Surrogate-model predictions

| compound | theory | work of separation (WoS) [J m-2] |
|---|---|---|
| P6/mmm HfB2(10-11) on I4/mmm In(101) | ML-predicted r2SCAN+rVV10 | 1.9 |
| I4/mmm ZrAl3(001) on I4/mcm Cr5B3(112) | ML-predicted r2SCAN+rVV10 | 4 |